Crystal, Symmetry, Case, Functional, Remark, Result
K₂PtS₂(001) covered by TiRu(100), -, -, ML-r²SCAN+rVV10 with HSE06 band edges, this method failed a lab check, n-SBH 0.35 eV
SrPd4Al8, P-62m, -, ML-r2SCAN, -, formation enthalpy -0.66 eV atom⁻¹
(110) NiCo₂Ge surface, Cmcm, -, ML-RPBE, -, ΔE_ads(OH) at the RPBE level 0.04 eV
barium magnesium tungstate (100) on an AlGa₃N₄(010) [wurtzite (11-20)] substrate, -, -, ML-r²SCAN+rVV10 with HSE06 band edges, -, valence band discontinuity ΔEv (positive if higher in Ba₂MgWO₆) -1.42 eV
amorphous In19Sn11Ag70, -, -, ML-r2SCAN, a learned potential made the glass, static relative permittivity 19.6
silicon–SiGe (12.5% Ge) heterointerface on a (001) AlAs₀.₈₁₂₅P₀.₁₈₇₅ substrate, -, -, ML-HSE06 + SOC, this method failed a lab check, conduction band discontinuity ΔEc (positive if higher in Si₀.₈₇₅Ge₀.₁₂₅) 0.10 eV
"non-crystalline hafnium barium oxynitride (Ba/(Hf+Ba) = 0.41, N/(N+O) = 0.16)", -, -, ML-r²SCAN+rVV10, a learned potential made the glass, ΔE_form -3.19 eV atom⁻¹
Al₈Cu₄Hf, I4/mmm, -, ML-r2SCAN, -, plasma frequency 4.25 eV
FeSrSi₂O₆, P6₃/mcm, -, ML-r²SCAN+U, -, effective mass of electrons 0.98 m0
TaPd3, I4/mmm, -, ML-r2SCAN, -, ρ(300 K) 10.2 μΩ cm
keutschite (Cu₂AgAsS₄), -, "S-site P, in the growth limit that most favours this defect", ML-r²SCAN with HSE06 band edges, further charges may be stable, defect formation energy E^f for a mid-gap Fermi level 2.13 eV
MnRh₂Sb, R3, -, ML-r2SCAN, -, estimated energy gap 0.00 eV
Na₃CO₃F, R3̄c, Na-site Pm, ML-DD-RSH-CAM, further charges may be stable; 4f levels left out, donor level (1+/0) above Ev 7.30 eV
amorphous Ge77Hf9P7Ni7 oxide, -, -, ML-r²SCAN+rVV10, a learned potential made the glass, Young modulus 52.7 GPa
YCa₂LiSe₄, P2/m, -, ML-r²SCAN+rVV10, -, formation enthalpy -2.13 eV atom⁻¹
Pd₃NiBaO₈, R3̄m, -, ML-r²SCAN+U and HSE06, -, static k value 9.7
interface between Si₀.₇Hf₀.₃O₂ and indium arsenide, -, -, ML-r²SCAN with hybrid band edges, a learned potential made the glass; this method failed a lab check, electron tunneling barrier 4.68 eV
"amorphous SiO₂/HfO₂ with a mixed-oxide dipole layer (75% Tl, 25% Mo)", -, -, ML-r2SCAN, a learned potential made the glass; this method failed a lab check; the HfO2 is largely crystalline, ΔVth -1.003 V
NbKO₃, P1̄, -, ML-r²SCANh, -, ε∞ 3.21
crystalline Y on amorphous ZrO2, -, -, ML-r2SCAN, a learned potential made the glass, rigid work of separation 5.00 J/m2
Cu₂Ba₂SbAs, P6̄m2, -, ML-r²SCAN+rVV10, -, plasma frequency 0.87 eV
I4/mmm Sr2TiO4(001) on Ia-3d Y3Al5O12(100), -, -, ML-r²SCAN+rVV10 with HSE06 band edges, -, valence band discontinuity ΔEv (positive if higher in Sr₂TiO₄) 1.17 eV
InAlP2, P-4m2, "neutral P vacancy, P-rich", ML-r²SCAN+rVV10, -, formation enthalpy 3.75 eV
Y, P6₃/mmc, dilute Fe impurity, ML-r2SCAN, -, heat of solution ΔH_sol from the pure element 1.19 eV
C₈H₁₆N₂O₂, P2₁/c, -, "ML-r²SCAN+rVV10, averaged at 300 K", -, avg. mh* 7.9 m0
Ca₃GeO, Pnma, O-site S, "an ML model of the study of a defect (r²SCAN, against HSE06's band edges)", further charges may be stable, ΔHf of the defect at EF = E_VBM + Eg/2 in its most favorable growth limit 1.82 eV
VInTe2Se2, P21, -, ML-r²SCAN+rVV10, -, effective mass of electrons 2.42 m0
Fm-3m KCl(110) on P2/c InNbO4(110), -, -, ML-r²SCAN+rVV10 with HSE06 band edges, -, valence band discontinuity ΔEv (positive if higher in KCl) -0.13 eV
Ba3In2MgO9, P-3m1, "neutral Ba vacancy, Ba-rich", ML-r2SCAN, -, formation enthalpy 9.07 eV
Sc₂Sn₂Ba₃, P2₁/m, -, ML-r2SCAN, -, ρ(300 K) 224 μΩ cm
PbSn₀.₇₅Ti₀.₂₅O₃–strontium stannate heterointerface on a (001) NdGaO₃ substrate, -, -, an ML model of a dielectric-dependent hybrid + SOC, this method failed a lab check, conduction band discontinuity ΔEc (positive if higher in SrSnO₃) 0.07 eV
(111) MgCl₂ surface, Pa3̄, from the bulk band edges, ML-r2SCAN, -, ionization potential 8.67 eV